Task: estimate the ML-r²SCAN+rVV10 result for TaMoN(001) [P4/nmm] on SnO(001) [P4/nmm] (remark: this method failed a lab check).
Answer: interface separation energy 0.70 J/m²

Task: estimate the ML-r²SCAN+rVV10 result for GeTe(11-20) [R3m] on TaON(100) [P21/c] (remark: this method failed a lab check).
Answer: interface separation energy 0.65 J/m²

Task: estimate the ML-r²SCAN+rVV10 result for R-3m PdCoO2(0001) on R-3m NaHF2(01-12) (remark: this method failed a lab check).
Answer: interface separation energy 0.72 J/m²

Q: What does ML-r²SCAN+rVV10 give for Nb2AlC(0001) [P63/mmc] on TiSi(001) [Pnma] (remark: this method failed a lab check)?
A: The interface separation energy is 4.05 J/m².

Task: estimate the ML-r²SCAN+rVV10 result for ScAlN2(010) [Pmc21] [wurtzite (10-10)] on NbRuSb(110) [F-43m] (remark: this method failed a lab check).
Answer: interface separation energy 2.22 J/m²

Task: estimate the ML-r²SCAN+rVV10 result for SnSe(100) [Pnma] on Hg2SrWO6(001) [I4/m], lattice match 3 (remark: this method failed a lab check).
Answer: interface separation energy 0.70 J/m²

Task: estimate the ML-r²SCAN+rVV10 result for In(001) [I4/mmm] on SnWO4(110) [Pnna] (remark: this method failed a lab check).
Answer: interface separation energy 0.46 J/m²

Q: What does ML-r²SCAN+rVV10 give for ScAl3(110) [Pm-3m] on NaCl(100) [Fm-3m] (remark: this method failed a lab check)?
A: The interface separation energy is 0.46 J/m².